{"compound": "RbNi2In9", "space_group": "P6/mmm", "method": "ML-PBEsol", "predicted energy band gap [eV]": 0.00}
{"compound": "amorphous Ni53Hf47 oxynitride with 40% N", "method": "ML-r2SCAN", "remark": "a learned potential made the glass", "static dielectric constant": 20.5}